# Values estimated by a neural network for possibly hypothetical materials

lanthanum gallium oxide [R-3c, no. 167], T = 300 K by ML-DFT-r2SCAN -> percentage share of four-phonon interactions in the scattering of heat-conducting phonons 17.0